Machine-learning estimates, not calculations

The nearest-neighbour pair of a single Y atom replacing Ce and one Ni atom in an interstitial position in ceria (CeO2) in Fm-3m was studied in ML-HSE06, where its binding energy (positive if they attract) (Y_Ce(-1) + Ni_i(+3) → Y_Ce–Ni_i(+2)) equals 0.97 eV.
An empty Zr lattice site with a vacancy left by a missing Zr atom as its nearest neighbour in HfZrO4 in Pc (an ordered alloy) was studied in ML-HSE06, where its binding energy (Fermi level at the host's own trapped hole's level) equals 1.46 eV.
Within ML-predicted HSE06, a nearest-neighbor pair of substitutional Ti on the Hf sublattice and a Se_O substitution in polar orthorhombic HfO2 in Pca21 is found to have a stabilization energy of the pair in Se_O(0) + Ti_Hf(-2) → Se_O–Ti_Hf(-2) of 0.7 eV.
Within estimated HSE06, a single Br atom replacing O and a single Al atom replacing Ga on neighbouring sites in β-Ga2O3 is found to have a binding energy with the Fermi level at the host's own trapped hole's level of -0.06 eV.
The Na_i defect with a vacancy left by a missing O atom as its nearest neighbour in α-Al2O3 was studied in estimated HSE06, where its neutral binding energy equals 2.44 eV.
Calcium at an indium site next to interstitial nitrogen in bixbyite In2O3 was studied in surrogate HSE06, where its binding energy when E_F lies at the host's own trapped hole's level equals 1.15 eV.
A single N atom replacing O and a single Fe atom replacing Zn side by side in InGaZnO4 in P2/m (an ordered alloy) was studied in ML-predicted HSE06, where its binding energy (attraction positive) for Fe_Zn(+1) + N_O(0) → Fe_Zn–N_O(+1) equals 0.22 eV.
Within ML-estimated HSE06, one Si atom in place of a host N atom as a nearest neighbour of the Lu_Al substitutional defect in 2H-AlN is found to have an equilibrium binding energy at the conduction band's bottom of -0.03 eV.
Within ML-predicted HSE06, a complex of one N atom in place of a host O atom and the Be-on-Sn substitution at nearest-neighbour separation in α-SnO in P4/nmm is found to have a binding energy for E_F pinned at mid-gap of 0.18 eV.
A single Ru atom replacing Ge with Zn occupying one Ge site as its nearest neighbour in germanium was studied in ML-estimated HSE06, where its binding energy at E_F = the conduction band's bottom equals 0.77 eV.
Within surrogate HSE06, a complex of Cd on the Zn site and a Be_i interstitial in zinc-blende ZnS is found to have a binding energy of the complex formed via Cd_Zn(0) + Be_i(+2) → Cd_Zn–Be_i(+2) of 0.23 eV.
Substitutional Al on the Sc site and substitutional W on the Sc site on neighbouring sites in cubic Sc2O3 in Ia-3 was studied in estimated HSE06, where its pair binding energy (Al_Sc(0) + W_Sc(+1) → Al_Sc–W_Sc(+1)) equals 0.16 eV.
An Al atom occupying a Ti site next to a Fe_i interstitial in anatase TiO2 in I41/amd was studied in estimated HSE06, where its binding energy (attraction positive) for Al_Ti(-1) + Fe_i(+2) → Al_Ti–Fe_i(+1) equals 0.5 eV.
Within ML-predicted HSE06, the Be_Si-Cr_i complex in α-quartz SiO2 is found to have a binding energy (positive if they attract) (Fermi level at the conduction band's bottom) of 0.24 eV.
Se occupying one As site and the In-on-Al substitution on neighbouring sites in zinc-blende AlAs was studied in surrogate HSE06, where its binding energy at E_F = mid-gap equals 0.12 eV.
The Li interstitial and one K atom in an interstitial position side by side in zinc-blende InP in F-43m was studied in estimated HSE06, where its energy gain upon K_i(+1) + Li_i(+1) → K_i–Li_i(+2) equals -0.25 eV.
Substitutional Hf on the Si site immediately neighbouring Ta occupying one Si site in β-Si3N4 was studied in ML-estimated HSE06, where its pair binding energy at total charge 0 equals 0.54 eV.
Within estimated HSE06, a nearest-neighbor pair of a chlorine atom at an interstitial site and hydrogen substituting for silicon in silicon is found to have a binding energy when E_F lies at mid-gap of 1.55 eV.
The B_Si-Na_i complex in zinc-blende SiGe (an ordered alloy) was studied in ML-estimated HSE06, where its charge-conserving binding energy for B_Si(-1) + Na_i(+1) → B_Si–Na_i(0) equals 0.34 eV.
Within surrogate HSE06, the first-neighbour pair formed by one Ni atom in an interstitial position and one Na atom in an interstitial position in zinc-blende GaAs is found to have a Fermi-level-dependent binding energy at mid-gap of 0.12 eV.
Within surrogate HSE06, P on N's site next to Re on Ga's site in wurtzite GaN is found to have a binding energy (positive if they attract) (P_N(0) + Re_Ga(+2) → P_N–Re_Ga(+2)) of 0.41 eV.
Substitutional Ti on the B site in the first coordination shell of Ti occupying one B site in h-BN in P63/mmc was studied in ML-estimated HSE06, where its binding energy with pair and constituents neutral equals 0.98 eV.
A nearest-neighbor pair of Nb replacing a Mo atom and substitutional F on the S sublattice in 2H-MoS2 was studied in estimated HSE06, where its energy lowering upon pairing, F_S(+1) + Nb_Mo(-1) → F_S–Nb_Mo(0) equals 0.79 eV.
Within ML-HSE06, a nearest-neighbor pair of interstitial Ni and a K atom occupying a Zn site in wurtzite ZnO in P63mc is found to have a binding energy evaluated at the valence band's top of 1.04 eV.
Within ML-estimated HSE06, the C_Si-Sb_Si complex in 4H-SiC is found to have a binding energy (positive if they attract) (Fermi level at mid-gap) of 0.17 eV.
A complex of Te on the O site and W at a Zr site in baddeleyite (ZrO2) was studied in ML-predicted HSE06, where its energy released by the reaction Te_O(+2) + W_Zr(+2) → Te_O–W_Zr(+4) equals -0.27 eV.
N on O's site next to interstitial F in rock-salt MgO was studied in surrogate HSE06, where its energy released by the reaction N_O(+2) + F_i(+1) → N_O–F_i(+3) equals 2.84 eV.
A Zn-for-Si substitution neighboring vanadium in an interstitial position in zircon-type HfSiO4 was studied in ML-hybrid DFT (HSE06), where its association energy ((Zn_Si–vanadium_i)^{+} formed from Zn_Si^{2-} + vanadium_i^{3+}, positive if bound) equals 3.46 eV.
Lu on Zn's site next to interstitial K in zinc-blende ZnSe was studied in surrogate HSE06, where its association energy for Lu_Zn(+1) + K_i(+1) + 2 e⁻ → Lu_Zn–K_i(0) equals -0.17 eV.
Within ML-predicted HSE06, substitutional Ti on the Ge site next to one C atom in place of a host Ge atom in quartz-type GeO2 is found to have a binding energy (positive if they attract) (C_Ge(0) + Ti_Ge(0) → C_Ge–Ti_Ge(0)) of 0.22 eV.
The Br_Se-F_Se complex in 2H-WSe2 was studied in ML-predicted HSE06, where its defect-pair binding energy for Br_Se(+1) + F_Se(-1) → Br_Se–F_Se(0) equals 0.71 eV.